* Sn2ZnHgAs4 (#82): ML-r²SCAN static dielectric constant 21.2
* ruthenium aluminide (110)/ruthenium dioxide (110) (rutile type) interface: ML-r²SCAN+rVV10 (remark: this method failed a lab check) work of separation 2.76 J/m²
* Zr2PbNiO6 (#26): ML-r²SCANh (remark: without LO-TO splitting) highest zone-center phonon frequency 764 cm-1
* Si0.93Al0.07OxNy glass (N/(N+O) = 0.3): ML-r²SCAN (remark: a learned potential made the glass) formation energy -2.26 eV/atom
* Zn5Pd6V (#65): ML-r²SCAN estimated band gap 0.00 eV
* BiInS3 (P21/m), Sn on S's site, in the growth that favours it most: ML-r²SCAN+rVV10 with HSE06 band edges (remark: further charges may be stable) formation energy with Fermi level in mid gap 1.31 eV
* manganese sulfide (100) (Fm-3m) with a barium iodide (100) (Pnma) overlayer: ML-r²SCAN+rVV10 (remark: this method failed a lab check) work of separation 0.28 J/m²
* GaCd2AgSe4 (#121): ML-HSE06+D3 formation energy -0.61 eV/atom